# Estimates from a network trained on simulations (not simulated directly)

ML-r2SCAN gives Na2La4O7 [P-1, triclinic] a formation energy with spin-orbit coupling of -3.15 eV/atom. ML-r2SCAN predicts that MnCoB2 [Amm2] has an interband ε2 (1 eV) of 27.4. ML-r2SCAN predicts that Lu2GeO5 [C2/c, monoclinic] has a widest phonon gap of 118 cm-1. ML-r2SCAN gives CaLaRhPd [Amm2, orthorhombic] a Poisson ratio of 0.336. ML-HSE06 predicts that Ra2As6O11 [P-1, triclinic] has an estimated least direct gap of 4.67 eV. ML-r²SCAN+rVV10 predicts that Y4BiTe2Se [P2/m, monoclinic] has a wavelength (dip in reflectance) of 568 nm. ML-r2SCAN gives VY3C3Br2 [P21/m, monoclinic] a Young's modulus of 78 GPa. ML-r2SCAN predicts that ThRh5P2 [Immm, orthorhombic] has a net magnetic moment of 0.000 μB per atom. ML-r²SCAN+U shifted to the HSE06 gap predicts that K2NiO2 [P-3m1, trigonal] has an onset of direct absorption at 1 per μm of 4.24 eV. ML-r2SCAN gives HgCuMg14O16 [Pmmm, orthorhombic] a highest phonon frequency of 702 cm-1. ML-r2SCAN gives a neutral Se vacancy in Zr3TiSe4 [Pm-3m] (Se-rich) a change of net moment of 0.00 μB. ML-r2SCAN predicts that V4GeC2Sn [P-6m2] has an elastic constant (C33) of 283 GPa. ML-r²SCAN+rVV10 predicts that rhombohedral Ni3S2(10-11) with a WC-type MoP(10-11) overlayer has a contact potential of -0.39 eV. ML-r²SCAN+U shifted to the HSE06 gap predicts that NiTa2F12 [P-1, triclinic] has a refractive index at 589 nm (along c) of 1.57. ML-r2SCAN gives SiSnBPd3Pb [P1, triclinic] a net magnetic moment of 0.000 μB per atom. ML-r²SCAN+SOC gives ilmenite-type potassium metaantimonate a conduction spin splitting of 0.0 meV. ML-r2SCAN predicts that tungsten mononitride (WN) [Pnma, orthorhombic] has an interband ε2 (0.5 eV) of 31.1. ML-r²SCAN shifted to the HSE06 gap predicts that CaAgRhO3 [P21/m, monoclinic] has a birefringence at long wavelengths of 0.174. ML-r2SCAN gives MgSiN2 [Pna21] a largest longitudinal d of 6.5 pC/N. ML-r²SCAN+rVV10 shifted to the HSE06 gap predicts that Ba4Cu2N3F3 [P21/c, monoclinic] has an efficiency of an ideal solar cell 0.5 μm thick by direct absorption of 21.6 %. ML-r²SCAN+rVV10 gives KZnSb [P-6m2, hexagonal] an electron mass (along c) of 0.72 m_e. ML-r²SCAN shifted to the HSE06 gap predicts that FrHg4As3 [I-4, tetragonal] has a refractive index at long wavelengths of 3.84. ML-r²SCAN+rVV10 predicts that K3Tl3At5I [P4/mmm] has a Debye temperature of the mean phonon frequency of 125 K. ML-r²SCAN+rVV10 and r²SCAN predicts that CuAlPTe4 [I-4, tetragonal] has a largest longitudinal d of 4.4 pC/N.